Estimated by a model fitted to DFT

- film of Co2MnSn (100) (Fm-3m) on Co2FeAl (110) (Fm-3m): ML-estimated r2SCAN+rVV10 W_sep 4.4 J/m2
- film of MoSi2 (001) (I4/mmm) on BiF3 (010) (Pnma): ML-estimated r2SCAN+rVV10 (remark: this method failed a lab check: work of separation) W_sep 1.2 J/m2
- P21/c Ca3WO6(10-1) on Cmc21 Sr2Nb2O7(010): ML-estimated r2SCAN+rVV10 W_sep 1.1 J/m2
- film of Cu2O (111) (Pn-3m) on Nd2O2S (0001) (P-3m1): ML-estimated r2SCAN+rVV10 W_sep 1.3 J/m2
- film of CoGa (110) (Pm-3m) on Re (10-11) (P63/mmc): ML-estimated r2SCAN+rVV10 W_sep 4.6 J/m2
- P4/mbm Mo3B2(100) on P63/m Nb3S4(10-10): ML-estimated r2SCAN+rVV10 W_sep 2.3 J/m2
- film of Cu3Al (021) (Pmmn) on As2Te3 (100) (C2/m): ML-estimated r2SCAN+rVV10 (remark: this method failed a lab check: work of separation) W_sep 1.1 J/m2
- P6/mmm MgB2(0001) on P63/mcm Y5Ge3(0001): ML-estimated r2SCAN+rVV10 W_sep 3.7 J/m2